A fitted model's guesses for real and hypothetical materials

With ML-DFT (r2SCAN), we obtain for a-ZrO$_2$ with an Y$_3$Si metal gate (remark: a learned potential made the glass; this method failed a lab check) an EWF of 3.55 eV.